Machine-learning estimates, not calculations

ML-estimated r2SCAN+rVV10 predicts that an Y(0001)/Ta-terminated TaN(10−12) (tungsten carbide structure) stack (remark: this method has passed no lab check, and failed one on pairs that react) has a work of separation of 2.8 J/m².
ML-estimated r2SCAN+rVV10 gives a Nb(110)/Pt-terminated PtCoO₂(0001) (delafossite structure) stack (remark: this method has passed no lab check, and failed one on pairs that react) a work of separation of 6.7 J/m².
ML-estimated r2SCAN+rVV10 gives a Ga(010)/Ni₂Si(100) (Co2Si structure) stack (remark: this method has passed no lab check, and failed one on pairs that react) a work of separation of 2.7 J/m².
ML-estimated r2SCAN+rVV10 gives WS₂(0001) [P6₃/mmc] covered by Pd₃Te₂(110) [Cmcm] (remark: this method failed a lab check: work of separation) a work of separation of 0.3 J/m².
ML-estimated r2SCAN+rVV10 gives MgAl₂Se₄(0001) [R-3m] covered by InOF(100) [Fddd] a work of separation of 0.4 J/m².
ML-estimated r2SCAN+rVV10 gives CdTe(100) [F-43m] covered by CuNbO₃(110) [C2/m] a work of separation of 0.7 J/m².
ML-estimated r2SCAN+rVV10 gives Ac(111) [Fm-3m] covered by CoSn(0001) [P6/mmm] a work of separation of 3 J/m².
ML-estimated r2SCAN+rVV10 predicts that PtS(110) [P4₂/mmc] covered by ZrO₂(101) [P4₂/nmc] has a work of separation of 0.8 J/m².
ML-estimated r2SCAN+rVV10 gives Sr₂GeSe₄(100) [Ama2] covered by FeSi(110) [P2₁3] a work of separation of 0.9 J/m².
ML-estimated r2SCAN+rVV10 predicts that LiGa(110) [Fd-3m] covered by TaS₂(0001) [P6₃/mmc] has a work of separation of 1.2 J/m².
ML-estimated r2SCAN+rVV10 gives Os(0001) [P6₃/mmc] covered by ThP(100) [Fm-3m] a work of separation of 3.2 J/m².
ML-estimated r2SCAN+rVV10 predicts that Co₂AlSi₂(0001) [P-3m1] covered by Nb₄O₅(201) [P4₂/nmc] has a work of separation of 1.8 J/m².
ML-estimated r2SCAN+rVV10 gives Mg(10-10) [P6₃/mmc] covered by Os(0001) [P6₃/mmc] a work of separation of 3 J/m².
ML-estimated r2SCAN+rVV10 gives a La(001)/KMgF₃(110) (cubic perovskite structure) stack (remark: this method failed a lab check: a work of adhesion's change between two substrates) a work of separation of 0.7 J/m².
ML-estimated r2SCAN+rVV10 gives BeS(110) [F-43m] covered by Ti₃InN(110) [Pm-3m] (remark: this method failed a lab check: work of separation) a work of separation of 1.8 J/m².
ML-estimated r2SCAN+rVV10 predicts that V₂AlC(0001) [P6₃/mmc] covered by LaPb₃(110) [Pm-3m] has a work of separation of 2.8 J/m².